Machine-learning estimates, not calculations

Pa-3 PtP2(110) on C2/m Al2O3(100) / estimated r2SCAN+rVV10 / work of separation: 0.35 J/m²
Cr3C2(101)/CsF(100) / estimated r2SCAN+rVV10 (remark: this method failed a lab check: work of separation) / work of separation: 0.66 J/m²
ThSe(100)/V3Ge(100) / estimated r2SCAN+rVV10 / work of separation: 2.14 J/m²
P63/mmc ZrNi3(0001) on Fd-3m PrMg2(100) / estimated r2SCAN+rVV10 / work of separation: 2.86 J/m²
P6/mmm YCu5(11-21) on P63/mmc Co(0001) / estimated r2SCAN+rVV10 / work of separation: 3.31 J/m²
Zr(0001)/CaBr2(100) / estimated r2SCAN+rVV10 (remark: this method failed a lab check: work of separation) / work of separation: 0.97 J/m²
I4/mmm ZrAl3(001) on P63/mmc Ru2B3(10-12) / estimated r2SCAN+rVV10 / work of separation: 4.22 J/m²
Rb2S(110)/Rb2Se(110) / estimated r2SCAN+rVV10 / work of separation: 0.61 J/m²